ML-r2SCAN+rVV10 predicts that F-43m ScPdSb(110) on P-4m2 AlGaAs2(001) [zincblende (100)] (remark: this method failed a lab check) has a work of separation of 1.2 J/m².

ML-r2SCAN+rVV10 gives Fm-3m Al(111) on I4/mmm TiGa3(101) (remark: this method failed a lab check) a work of separation of 2.5 J/m².

ML-r2SCAN+rVV10 predicts that a MoGe2(001) (Pnma)/LaAlO3(110) (Pm-3m) stack (remark: this method failed a lab check) has a work of separation of 1.6 J/m².

ML-r2SCAN+rVV10 gives a Mo5Si3(110) (I4/mcm)/Nb3S4(10-10) (P6_3/m) stack (remark: this method failed a lab check) a work of separation of 2.3 J/m².

ML-r2SCAN+rVV10 gives an OsP2(101) (Pnnm)/GaAs(110) (F-43m) stack (remark: this method failed a lab check) a work of separation of 1.6 J/m².

ML-r2SCAN+rVV10 gives I4/m Ta4N5(001) on P4/mmm SrNb4O6(001) (remark: this method failed a lab check) a work of separation of 2.6 J/m².

ML-r2SCAN+rVV10 predicts that a La3TaO7(100) (Cmcm)/ZnCr2O4(111) (Fd-3m) stack (remark: this method failed a lab check) has a work of separation of 2.0 J/m².

ML-r2SCAN+rVV10 predicts that a VRh3(100) (Pm-3m)/LiF(100) (Fm-3m) stack (remark: this method failed a lab check) has a work of separation of 0.6 J/m².

ML-r2SCAN+rVV10 gives a NiSb(10-10) (P6_3/mmc)/ScSe(100) (Fm-3m) stack (remark: this method failed a lab check) a work of separation of 1.0 J/m².

ML-r2SCAN+rVV10 gives R-3c LaAlO3(01-12) on P42/mnm ZnF2(100) (remark: this method failed a lab check) a work of separation of 1.8 J/m².

ML-r2SCAN+rVV10 gives a RbN3(112) (I4/mcm)/InN(0001)A (P6_3mc) stack (remark: this method failed a lab check) a work of separation of 0.9 J/m².

ML-r2SCAN+rVV10 gives a HfTe3(001) (P2_1/m)/LaP(100) (Fm-3m) stack (remark: this method failed a lab check) a work of separation of 0.6 J/m².

ML-r2SCAN+rVV10 gives a PdGe(011) (Pnma)/SiO2(01-11) (P3_221) stack (remark: this method failed a lab check) a work of separation of 1.1 J/m².

ML-r2SCAN+rVV10 gives a Cu3NbSe4(110) (P-43m)/Te(10-10) (P3_121) stack (remark: this method failed a lab check) a work of separation of 0.5 J/m².

ML-r2SCAN+rVV10 predicts that a BP(110) (F-43m)/Sc5Si3(0001) (P6_3/mcm) stack (remark: this method failed a lab check) has a work of separation of 2.4 J/m².

ML-r2SCAN+rVV10 gives a MgO(100) (Fm-3m)/Ga2AsP(100) (P-4m2) [zincblende (110)] stack (remark: this method failed a lab check) a work of separation of 0.4 J/m².

ML-r2SCAN+rVV10 gives an YCo5(0001) (P6/mmm)/Si(110) (Fd-3m) stack (remark: this method failed a lab check) a work of separation of 4.2 J/m².

ML-r2SCAN+rVV10 predicts that a RuS2(100) (Pa-3)/NaI(100) (Fm-3m) stack (remark: this method failed a lab check) has a work of separation of 0.5 J/m².

ML-r2SCAN+rVV10 gives a Cu3Sn(100) (Pmmn)/Cu(111) (Fm-3m) stack, coincidence cell 4 (remark: this method failed a lab check) a work of separation of 2.9 J/m².

ML-r2SCAN+rVV10 gives Fm-3m CaS(100) on F-43m AlP(100) (remark: this method failed a lab check) a work of separation of 1.0 J/m².

ML-r2SCAN+rVV10 predicts that a K2S(110) (Fm-3m)/Sr2Si(001) (Pnma) stack, coincidence cell 2 (remark: this method failed a lab check) has a work of separation of 0.6 J/m².

ML-r2SCAN+rVV10 predicts that P63/m LaBr3(10-10) on Pnma LaBO3(101) (remark: this method failed a lab check) has a work of separation of 0.4 J/m².

ML-r2SCAN+rVV10 gives a K2PdCl4(201) (P4/mmm)/CuSe2(101) (Pnnm) stack (remark: this method failed a lab check) a work of separation of 0.3 J/m².

ML-r2SCAN+rVV10 gives a ZrO2(110) (Fm-3m)/TiC(100) (Fm-3m) stack (remark: this method failed a lab check) a work of separation of 1.6 J/m².